Surrogate-model predictions

compound; functional; W_sep [J/m^2]
MoP(10-10) (P-6m2)/W(100) (Pm-3n); ML-estimated r²SCAN+rVV10; 4.77